Estimated by a model fitted to DFT

At the ML-predicted r2SCAN+rVV10 level, CuI(110) [F-43m]/FeSe<sub>2</sub>(101) [Pnnm] shows a work per unit area to separate the interface into two free surfaces of 0.32 J/m².
At the ML-predicted r2SCAN+rVV10 level, YSe(100) [Fm-3m]/As<sub>2</sub>Te<sub>3</sub>(100) [C2/m] (remark: this method failed a lab check: work of separation) shows a work per unit area to separate the interface into two free surfaces of 0.53 J/m².
According to ML-predicted r2SCAN+rVV10, TiB(001) [Pnma]/Nb(110) [Im-3m] has a work per unit area to separate the interface into two free surfaces of 4.64 J/m².
According to ML-predicted r2SCAN+rVV10, RuB<sub>2</sub>(001) [Pmmn]/ScRh<sub>3</sub>(111) [Pm-3m] has a work per unit area to separate the interface into two free surfaces of 4.35 J/m².
At the ML-predicted r2SCAN+rVV10 level, Cr<sub>3</sub>C(001) [Pnma]/GaN(10-10) [P6<sub>3</sub>mc] (remark: this method failed a lab check: work of separation) shows a work per unit area to separate the interface into two free surfaces of 3.98 J/m².
At the ML-predicted r2SCAN+rVV10 level, Li<sub>3</sub>PO<sub>4</sub>(110) with an Al<sub>3</sub>Sc(111) overlayer (remark: this method failed a lab check: a work of adhesion's change between two substrates) shows a reversible work per unit area to separate the interface into two free surfaces of 0.61 J/m².
At the ML-predicted r2SCAN+rVV10 level, TbTe(100) [Fm-3m]/WSi<sub>2</sub>(001) [I4/mmm] shows a work per unit area to separate the interface into two free surfaces of 1.56 J/m².
According to ML-predicted r2SCAN+rVV10, P-3m1 Sb2Te(0001) on Pnma ThSe2(001) (remark: this method failed a lab check: work of separation) has a work per unit area to separate the interface into two free surfaces of 0.66 J/m².
According to ML-predicted r2SCAN+rVV10, Ni<sub>3</sub>P(110) [I-4]/Si(110) [Fd-3m] (remark: this method failed a lab check: work of separation) has a work per unit area to separate the interface into two free surfaces of 2.57 J/m².
According to ML-predicted r2SCAN+rVV10, YZn(100) [Pm-3m]/IrO<sub>2</sub>(110) [P4<sub>2</sub>/mnm] has a work per unit area to separate the interface into two free surfaces of 5.66 J/m².
According to ML-predicted r2SCAN+rVV10, SrCO<sub>3</sub>(101) [Pnma]/ZrO<sub>2</sub>(100) [Pca2<sub>1</sub>] has a work per unit area to separate the interface into two free surfaces of 1.07 J/m².
According to ML-predicted r2SCAN+rVV10, LaAlO<sub>3</sub>(0001) [R-3c]/SrTiN<sub>2</sub>(001) [P4/nmm] has a work per unit area to separate the interface into two free surfaces of 0.87 J/m².
According to ML-predicted r2SCAN+rVV10, MgAl<sub>2</sub>O<sub>4</sub>(001) with a Ca(111) overlayer (remark: this method failed a lab check: a work of adhesion's change between two substrates) has a reversible work per unit area to separate the interface into two free surfaces of 0.59 J/m².
At the ML-predicted r2SCAN+rVV10 level, Zr(10-10) [P6<sub>3</sub>/mmc]/Ta<sub>5</sub>B<sub>6</sub>(010) [Cmmm] shows a work per unit area to separate the interface into two free surfaces of 5.2 J/m².
At the ML-predicted r2SCAN+rVV10 level, Al-terminated AlB<sub>2</sub>(0001) with a Pb(001) overlayer (remark: this method has passed no lab check, and failed one on pairs that react) shows a reversible work per unit area to separate the interface into two free surfaces of 1.02 J/m².
According to ML-predicted r2SCAN+rVV10, AuSn(0001) [P6<sub>3</sub>/mmc]/SiO<sub>2</sub>(100) [P4<sub>3</sub>2<sub>1</sub>2] (remark: this method failed a lab check: work of separation) has a work per unit area to separate the interface into two free surfaces of 1.89 J/m².
According to ML-predicted r2SCAN+rVV10, Pm-3m UO3(110) on Fm-3m GeTe(110) has a work per unit area to separate the interface into two free surfaces of 0.76 J/m².
According to ML-predicted r2SCAN+rVV10, Tb(10-10) [P6<sub>3</sub>/mmc]/LaCu<sub>2</sub>(0001) [P6/mmm] has a work per unit area to separate the interface into two free surfaces of 2.88 J/m².
According to ML-predicted r2SCAN+rVV10, P21/m HfTe3(001) on Pnma YCuS2(100) (remark: this method failed a lab check: work of separation) has a work per unit area to separate the interface into two free surfaces of 0.28 J/m².
According to ML-predicted r2SCAN+rVV10, I41/amd WB(001) on Pm-3m NiAl(110) has a work per unit area to separate the interface into two free surfaces of 3.81 J/m².
At the ML-predicted r2SCAN+rVV10 level, Ti(0001) [P6<sub>3</sub>/mmc]/CuTe(001) [Pmmn] shows a work per unit area to separate the interface into two free surfaces of 2.1 J/m².
At the ML-predicted r2SCAN+rVV10 level, Fm-3m Co(100) on Fm-3m ThO2(110) (remark: this method failed a lab check: work of separation) shows a work per unit area to separate the interface into two free surfaces of 0.87 J/m².
According to ML-predicted r2SCAN+rVV10, BeAl<sub>2</sub>O<sub>4</sub>(101) with a Ti(0001) overlayer (remark: this method failed a lab check: a work of adhesion's change between two substrates) has a reversible work per unit area to separate the interface into two free surfaces of 2.62 J/m².
At the ML-predicted r2SCAN+rVV10 level, HfSi<sub>2</sub>(010) [Cmcm]/TiRu(111) [Pm-3m] shows a work per unit area to separate the interface into two free surfaces of 5.28 J/m².
According to ML-predicted r2SCAN+rVV10, Zr(0001) [P6<sub>3</sub>/mmc]/NaN<sub>3</sub>(01-12) [R-3m] (remark: this method failed a lab check: work of separation) has a work per unit area to separate the interface into two free surfaces of 0.97 J/m².
At the ML-predicted r2SCAN+rVV10 level, ScRh<sub>3</sub>(111) [Pm-3m]/Pd<sub>2</sub>Ge(11-21) [P-62m] shows a work per unit area to separate the interface into two free surfaces of 3.61 J/m².
According to ML-predicted r2SCAN+rVV10, Zn<sub>2</sub>SnO<sub>4</sub>(001) [Imma] [spinel (100)]/ZnIn<sub>2</sub>Te<sub>4</sub>(100) [I-4] has a work per unit area to separate the interface into two free surfaces of 0.66 J/m².
According to ML-predicted r2SCAN+rVV10, BaMgF<sub>4</sub>(010) [Cmc2<sub>1</sub>]/BaWO<sub>4</sub>(001) [I4<sub>1</sub>/a] has a work per unit area to separate the interface into two free surfaces of 0.57 J/m².
At the ML-predicted r2SCAN+rVV10 level, CoSn<sub>2</sub>(110) [I4/mcm]/AlGaN<sub>2</sub>(010) [Pmc2<sub>1</sub>] [wurtzite (10-10)] (remark: this method failed a lab check: work of separation) shows a work per unit area to separate the interface into two free surfaces of 1.41 J/m².
According to ML-predicted r2SCAN+rVV10, Fe(110) [Im-3m]/NaBr(110) [Fm-3m] (remark: this method failed a lab check: work of separation) has a work per unit area to separate the interface into two free surfaces of 0.58 J/m².
According to ML-predicted r2SCAN+rVV10, P63/mmc Hf(10-11) on P212121 BaSiO3(001) (remark: this method failed a lab check: work of separation) has a work per unit area to separate the interface into two free surfaces of 1.47 J/m².
According to ML-predicted r2SCAN+rVV10, CdP<sub>2</sub>(100) [Pna2<sub>1</sub>]/MgS(100) [Fm-3m] has a work per unit area to separate the interface into two free surfaces of 0.53 J/m².